Machine-learning estimates, not calculations

ML-estimated r²SCAN+rVV10 predicts that KCl (100) [Fm3̄m] with a Lu₂SiO₅ (101̄) [C2/c] overlayer has a work of separation per unit area of 0.75 J m⁻².
ML-estimated r²SCAN+rVV10 predicts that KGa₃ (112) [I4̄m2] with a CrB (010) [Cmcm] overlayer (remark: this method failed a lab check: work of separation) has a work of separation per unit area of 3.03 J m⁻².
ML-estimated r²SCAN+rVV10 predicts that BiOBr (001) [P4/nmm] with an YPtSb (110) [F4̄3m] overlayer has a work of separation per unit area of 0.54 J m⁻².
ML-estimated r²SCAN+rVV10 gives CuInTe₂ (001) [I4̄2d] with a TiAl₃ (001) [I4/mmm] overlayer (remark: this method failed a lab check: work of separation) a work of separation per unit area of 2.01 J m⁻².
ML-estimated r²SCAN+rVV10 predicts that OsP₂ (101) [Pnnm] with a Ta₂Ni (110) [I4/mcm] overlayer (remark: this method failed a lab check: work of separation) has a work of separation per unit area of 4.73 J m⁻².
ML-estimated r²SCAN+rVV10 gives LiTa₃O₈ (110) [C2/c] with a CoGe (100) [C2/m] overlayer (remark: this method failed a lab check: work of separation) a work of separation per unit area of 0.68 J m⁻².
ML-estimated r²SCAN+rVV10 predicts that TiIr₃ (100) [Pm3̄m] with a Zr (101̄0) [P6₃/mmc] overlayer has a work of separation per unit area of 5.95 J m⁻².
ML-estimated r²SCAN+rVV10 gives ZnTe (110) [F4̄3m] with an InF₃ (101̄4) [R3̄c] overlayer a work of separation per unit area of 0.82 J m⁻².